1. In7Te10 (#155), (02-21) face: ML-r²SCAN surface energy 0.31 J/m2
2. DyY2HoSn4Ir2 (#63): ML-r²SCAN formation energy -0.88 eV/atom